Rough figures, taken from calculations and perturbed at random.

For reference, the approximate r2SCAN+rVV10 with HSE06 band edges conduction band lineup (PtTe2 measured from Mo0.5W0.5Se2) for a PtTe2/Mo0.5W0.5Se2 van der Waals heterostructure is about -0.4 eV.
Density functional theory with approximate r2SCAN+rVV10 with HSE06 band edges puts the conduction band lineup (HfSe2 measured from BiTeI) for a HfSe2/BiTeI van der Waals heterostructure at 0.10 eV.
The predicted conduction band lineup (PtSTe measured from MoSe2) for a PtSTe/MoSe2 van der Waals heterostructure, using approximate r2SCAN+rVV10 with HSE06 band edges, is -0.02 eV.
Note that the approximate r2SCAN+rVV10 with HSE06 band edges conduction band lineup (PtTeS measured from WTeSe) for a PtTeS/WTeSe van der Waals heterostructure (remark: unreliable, as it has next to no gap) is -1.5 eV.
The conduction band lineup (Bi2Te2S measured from GeH) obtained with approximate r2SCAN+rVV10 with HSE06 band edges for a Bi2Te2S/GeH van der Waals heterostructure is -1.93 eV.
For a Mo0.25W0.75Se2/PtSe2 van der Waals heterostructure, we find the approximate r2SCAN+rVV10 with HSE06 band edges conduction band lineup (Mo0.25W0.75Se2 measured from PtSe2) to be 0.54 eV.
The value we adopt for the approximate r2SCAN+rVV10 with HSE06 band edges conduction band lineup (PtSeS measured from WSeS) of a PtSeS/WSeS van der Waals heterostructure is about -0.52 eV.
Next is a WSe2/PbBi2Te4 van der Waals heterostructure, where approximate r2SCAN+rVV10 with HSE06 band edges puts the conduction band lineup (WSe2 measured from PbBi2Te4) at about 1.3 eV.
System: a MoSeTe/WSSe van der Waals heterostructure; functional: approximate r2SCAN+rVV10 with HSE06 band edges; conduction band lineup (MoSeTe measured from WSSe): 0.0 eV.
For a BiBrTe/MoSi2N4 van der Waals heterostructure, we find the approximate r2SCAN+rVV10 with HSE06 band edges conduction band lineup (BiBrTe measured from MoSi2N4) to be about -0.9 eV.
The conduction band lineup (BiOCl measured from PtSe2) that approximate r2SCAN+rVV10 with HSE06 band edges assigns to a BiOCl/PtSe2 van der Waals heterostructure is -0.73 eV.
Based on approximate r2SCAN+rVV10 with HSE06 band edges, the conduction band lineup (InSe measured from ZrSe2) for an InSe/ZrSe2 van der Waals heterostructure is estimated at 0.89 eV.
With the approximate r2SCAN+rVV10 with HSE06 band edges functional, the conduction band lineup (BiOCl measured from PtTe2) for a BiOCl/PtTe2 van der Waals heterostructure (remark: unreliable, as it has next to no gap) works out to -1.0 eV.
For the conduction band lineup (In2Se3-oct measured from phosphorene) for In2Se3-oct on phosphorene (remark: unreliable, as it has next to no gap), the approximate r2SCAN+rVV10 with HSE06 band edges value is about -1.4 eV.
